Ba3Bi3Sb6P2S23 in P1
functional: ML-r2SCAN + spin-orbit coupling
r2SCAN gap with the coupling: 0.90 eV